Sb2Se3 (space group Pnma), Se migration by the vacancy mechanism, charge: -2, path: the easiest by ML-HSE06 on a learned potential's paths -> migration barrier 0.6 eV